Machine-learning estimates for known or invented materials (not first-principles results).

We ran ML-r²SCAN+rVV10 on KTlAgCl3 (space group P21/m) and found that its cohesive energy with spin-orbit coupling is 2.95 eV/atom. We ran ML-r2SCAN on Sr3MgTeN2 (space group I-42m) (evaluated at temperature T = 300 K) and found that its median speed (heat carriers) is 2.29 km/s.